| Compound | Space group | Method | ΔEf [eV per atom] |
|---|---|---|---|
| BaSr7Hf8O25 | No. 47 | ML-DFT (r2SCAN) | -3.58 |
| LaZn5 | No. 139 | ML-DFT (r2SCAN) | -0.35 |